Surrogate-model predictions

formula  theory  remark  interfacial work of separation [J/m^2]
cubic Au(111) deposited on cubic ZnTe(111)B  ML-predicted r2SCAN+rVV10  this method failed a lab check: work of separation  0.88
tetragonal Nb₅Ge₃(101) deposited on tetragonal Nb₅Si₃(101)  ML-predicted r2SCAN+rVV10  -  5.36
cubic ZnAl₂O₄(110) deposited on cubic CdS(110)  ML-predicted r2SCAN+rVV10  -  1.08
Pd(111) on TiC(110) (rock salt structure)  ML-predicted r2SCAN+rVV10  this method has passed no lab check, and failed one on pairs that react  4.36